Estimates, from a fitted model

# ML-estimated heat of formation [eV per atom]
Er2 S1 Se2 | -2.19
Na1 Ni2 Rh9 | -0.01
Ni23C6 | 0.02
Co1 Mn1 | -0.15
Bi1 F4 Rb1 | -2.61
Cl6 O6 | -0.15
Cs1 O3 | -0.68
AgBi | 0.03
C1 Mo1 | -0.19
Cs1 O8 Sc1 Se2 (P-3m1, no. 164) | -1.75
K2 O3 Se1 | -1.67
Cl10 Cr1 K1 Zn3 | -1.54
Li3Zn2 | -0.16
Na4FeS2NO8 | -1.76
Ho1 N1 O4 | -1.78
As1 Cl1 F1 N1 | -0.65
Eu3 Fe1 Se6 | -1.58
Zr3Si | -0.63
Ba2Ga2Se5 | -1.52
Cl4 Pd1 | -0.41
Ni3 Rb2 Se4 | -0.72
Cs<sub>0.04</sub>Rb<sub>0.96</sub>F<sub>1.5</sub> | -2.51
Ba1 Co2 I10 Rb4 | -1.29
O4 Os1 Sr2 | -2.36
Ag3 Fe1 | 0.17
AgAlCl6Cs2 | -1.90
Br3 Tl1 | -0.58
H1 N3 (I4/mcm, no. 140) | 0.42
Ba1 Zn1 | -0.20
H2 N1 O3 Tl1 | -0.50
Ni3 Pt4 | -0.09
Bi3 Cl1 O8 Sb2 | -1.42